{"formula": "MnSb2Te4(10-110) surface", "sg": "#166", "case": "from the bulk band edges", "xc": "ML-r²SCAN+rVV10", "E_vac − E_CBM [eV]": 4.04}
{"formula": "Fe2Ta2O7(110) surface", "sg": "#12", "case": "from the bulk band edges", "xc": "ML-HSE06", "E_vac − E_CBM [eV]": 3.13}